crystal & symmetry & system & method & remark & result \\
\hline
monoclinic CuGaOS & #14 & H(i) & an ML model of the study of a defect (r²SCAN, against HSE06's band edges) & further charges may be stable & defect formation energy E_f (EF at midgap, most favorable chemical potentials) 1.41 eV \\
monoclinic BaBiAlS4 & #12 & Ba(Bi), under the most favorable growth conditions for the defect & ML-r²SCAN with HSE06 band edges & further charges may be stable & defect formation energy E^f for a mid-gap Fermi level 0.33 eV \\
MgGe2O5 & P-1 & Sc on Mg's site, in the growth that favours it most & ML-r²SCAN with HSE06 band edges & further charges may be stable & defect formation energy E^f for a mid-gap Fermi level -0.57 eV \\
monoclinic ZrI2 & #11 & H(i), under the most favorable growth conditions for the defect & ML-r²SCAN+rVV10 with HSE06 band edges & further charges may be stable & defect formation energy E^f for a mid-gap Fermi level 0.70 eV \\
tetragonal LiGa2AsS2 & #119 & S(As), under the most favorable growth conditions for the defect & ML-r²SCAN with HSE06 band edges & further charges may be stable & defect formation energy E^f for a mid-gap Fermi level 0.22 eV \\
trigonal AlSiAs4Se3 & #147 & H(i) & an ML model of the study of a defect (r²SCAN+rVV10, against HSE06's band edges) & further charges may be stable & defect formation energy E_f (EF at midgap, most favorable chemical potentials) 1.32 eV \\
monoclinic Sr3Zn2Fe2As4 & #3 & Zn(Fe), under the most favorable growth conditions for the defect & ML-r²SCAN with HSE06 band edges & further charges may be stable & defect formation energy E^f for a mid-gap Fermi level 0.31 eV \\
rhombohedral Th16As35P5 & #166 & F(As), under the most favorable growth conditions for the defect & ML-r²SCAN with HSE06 band edges & further charges may be stable & defect formation energy E^f for a mid-gap Fermi level 1.49 eV \\